Estimated by a model fitted to DFT

surrogate r2SCAN+rVV10 predicts that Pt3Sn(111) on NbC(110) (rock salt structure) (remark: this method has passed no lab check, and failed one on pairs that react) has a work of separation (WoS) of 3.83 J m-2.
surrogate r2SCAN+rVV10 gives Pt3Ge(211) (I4/mcm) on a TiSb2(112) (I4/mcm) substrate a work of interfacial separation of 2.63 J m-2.